# Values estimated by a neural network for possibly hypothetical materials (not calculations)

Mo3Si2 (space group Cmme, no. 67) by ML-r²SCAN -> cohesive energy 5.58 eV/atom
TiIn4Ag2 (space group C2/m, no. 12) by ML-r²SCAN -> interband ε2 (1 eV) 50.3
MgOSn4 (space group Immm, no. 71) by ML-r²SCAN -> elastic constant (C13) 34 GPa
AsSe (space group I4/mmm, no. 139) by ML-vdW-DF-cx -> volume 22.4 Å³ per atom